Surrogate-model predictions

{"formula": "α-Al2O3", "sg": "R-3c, #167", "case": "Ge–K complex (Ge_{Al}–K_{i})", "xc": "surrogate HSE06", "remark": "shallow levels aren't counted", "charge-state transition level (0/+2) referenced to the VBM [eV]": 5}
{"formula": "polar orthorhombic HfO2", "sg": "Pca2_1, #29", "case": "I–Ta complex (I_{O}–Ta_{Hf})", "xc": "surrogate HSE06", "remark": "shallow levels aren't counted", "charge-state transition level (−1/0) referenced to the VBM [eV]": 4.9}